Estimates for ideal, clean interfaces

Calculations on β-Mo2N(101)/hexagonal BeO(11-20) with ML-estimated r²SCAN+rVV10 (remark: this method failed a lab check: work of separation) yield a work of interfacial separation of 1.33 J m⁻².
Calculations on R-3m Bi2GeTe4(0001) on P-3m1 TiS2(0001) with ML-estimated r²SCAN+rVV10 yield a work of interfacial separation of 0.27 J m⁻².
Calculations on fcc Pd(100)/mullite-type Bi2Al4O9(010) with ML-estimated r²SCAN+rVV10 (remark: this method failed a lab check: work of separation) yield a work of interfacial separation of 0.61 J m⁻².
With ML-estimated r²SCAN+rVV10, we obtain for cubic K2PdCl6(110)/cubic GaP(110) a work of interfacial separation of 0.67 J m⁻².